Machine-learning estimates, not calculations

compound, theory, remark, ideal work of separation [J/m^2]
PtGe(001) (Pnma) with a Ga(111) (Cmce) overlayer, ML-estimated r²SCAN+rVV10, -, 1.9
Sr3As4(010) (Fdd2) with an Au(100) (Fm-3m) overlayer, ML-estimated r²SCAN+rVV10, this method failed a lab check: work of separation, 1.4